Neural-network predictions for real and hypothetical materials (not first-principles results).

ML-DFT-r2SCAN run on LaB₆ contact to AlSb (001) finished: interfacial energy σ = 1.18 J/m2